Formula & Method & Remark & Result \\
\hline
amorphous Ge₂₈Sb₁₈Te₅₄ & ML-hybrid DFT (HSE06) & a learned potential made the glass & predicted Eg excluding tail states 1.2 eV \\
amorphous Ga51Al31Ta18 oxide & ML-DFT (r2SCAN) & a learned potential made the glass & predicted electronic band gap taking tail states into account 3.7 eV \\
amorphous Si₀.₆₁Mg₀.₃Ti₀.₀₉O₁.₀₁₆N₀.₄₅₆ & ML-hybrid DFT (HSE06) & a learned potential made the glass & predicted electronic band gap taking tail states into account 3.4 eV \\
amorphous 36.1Al₂O₃-39.5TiO₂-24.5SiO₂ (mol%) & ML-DFT (r2SCAN) & a learned potential made the glass & predicted electronic band gap taking tail states into account 3.1 eV \\
amorphous Sb40Si38Mg22 oxide & ML-hybrid DFT (HSE06) & a learned potential made the glass & predicted electronic band gap taking tail states into account 4.2 eV \\
amorphous 52.8SiO₂-22.7Al₂O₃-24.5TiO₂ (mol%) & ML-hybrid DFT (HSE06) & a learned potential made the glass & predicted electronic band gap taking tail states into account 4.4 eV \\
amorphous 86Al₂O₃-14Ta₂O₅ (mol%) & ML-DFT (r2SCAN) & a learned potential made the glass & predicted electronic band gap taking tail states into account 4.0 eV \\
amorphous Co72Si23Al5 oxynitride with 8% N & ML-hybrid DFT (HSE06) & a learned potential made the glass & predicted electronic band gap taking tail states into account 3.9 eV \\
amorphous Si82Al18 oxynitride with 18% N & ML-hybrid DFT (HSE06) & a learned potential made the glass & predicted electronic band gap taking tail states into account 5.1 eV \\
amorphous 70.9Ga₂O₃-29.1TiO₂ (mol%) & ML-hybrid DFT (HSE06) & a learned potential made the glass & predicted electronic band gap taking tail states into account 4.3 eV \\
amorphous 57Ta₂O₅-30Sc₂O₃-13Al₂O₃ (mol%) & ML-DFT (r2SCAN) & a learned potential made the glass & predicted electronic band gap taking tail states into account 3.8 eV \\
amorphous Si₀.₅Al₀.₅O₁.₂₅₁N₀.₃₃₃ & ML-hybrid DFT (HSE06) & a learned potential made the glass & predicted electronic band gap taking tail states into account 4.6 eV \\
amorphous Si₀.₅₅Ta₀.₄₅O₁.₂₈N₀.₆₃ & ML-hybrid DFT (HSE06) & a learned potential made the glass & predicted electronic band gap taking tail states into account 3.3 eV \\
amorphous As56Se44 & ML-r²SCAN+D3 & a learned potential made the glass & predicted Eg excluding tail states 1.6 eV \\
amorphous Ge47Sb30Se23 & ML-r²SCAN+D3 & a learned potential made the glass & predicted Eg excluding tail states 1.1 eV \\
amorphous Si₀.₇₉La₀.₂₁O₁.₆₂₄N₀.₁₈ & ML-DFT (r2SCAN) & a learned potential made the glass & predicted electronic band gap taking tail states into account 3.8 eV \\